Surrogate-model predictions

* monoclinic HfO₂ [P2₁/c, no. 14], V(O)-mediated C(O) diffusion, 2- charge state: ML-predicted r2SCAN migration barrier 3.12 eV
* monoclinic ZrO₂ [P2₁/c, no. 14], zirconium-site boron paired with zirconium-site silicon: ML-estimated HSE06 (remark: shallow levels aren't counted) (2+/+) level relative to the valence band maximum 0.58 eV
* 4H-SiC [P63mc], vanadium (V, which isn't a vacancy) on C's site next to interstitial F: estimated HSE06 association energy (E_F at the CBM, positive means attraction) 0.48 eV
* h-BN, boron-site lithium paired with boron-site magnesium: ML-predicted HSE06 (remark: shallow levels aren't counted) (-/2-) level relative to the valence band maximum 3.23 eV
* GaAs, gallium-site magnesium paired with gallium-site magnesium: ML-estimated HSE06 association energy (Mg(Ga)⁻ + Mg(Ga)⁻ + h⁺ → (Mg(Ga)–Mg(Ga))⁻, positive means attraction) -0.05 eV
* 2H-WS2 [P63/mmc], Zn on W's site next to interstitial Be: ML-HSE06 (remark: shallow levels aren't counted) (0/-) level relative to the valence band maximum 0.7 eV
* zinc-blende AlAs [F-43m], Nb on Al's site next to interstitial H: estimated HSE06 association energy (E_F at midgap, positive means attraction) 0.95 eV
* cubic Y₂O₃, yttrium-site lithium paired with oxygen-site silicon: ML-HSE06 association energy (Li(Y)²⁻ + Si(O)²⁺ → (Li(Y)–Si(O))⁰, positive means attraction) 3.19 eV
* Nb [Im-3m], Ag migration by the vacancy mechanism, bcc, on Nb's site, paired with a vacancy of Nb: ML-predicted r2SCAN migration barrier 1.07 eV
* hexagonal La₂O₃ [P3̄m1, no. 164], beryllium at an interstitial site paired with sodium at an interstitial site: ML-estimated HSE06 association energy (Beᵢ²⁺ + Naᵢ⁺ → (Beᵢ–Naᵢ)³⁺, positive means attraction) -0.08 eV
* rock-salt ZrN [Fm3̄m, no. 225], V(N)-mediated Br(N) diffusion: ML-predicted r2SCAN migration barrier 3.49 eV
* GaN, gallium-site aluminum paired with iron at an interstitial site: ML-estimated HSE06 association energy (Al(Ga)⁰ + Feᵢ⁰ → (Al(Ga)–Feᵢ)⁰, positive means attraction) 0.04 eV